Estimates for ideal, clean interfaces

With ML-r2SCAN+rVV10, we obtain for rhombohedral bismuth(0001) covered by hexagonal tantalum diboride (0001) an ideal work of separation of 1.55 J m⁻².
Calculations on cubic zinc selenide (110) covered by cubic rubidium selenide (110) with ML-r2SCAN+rVV10 yield an ideal work of separation of 0.59 J m⁻².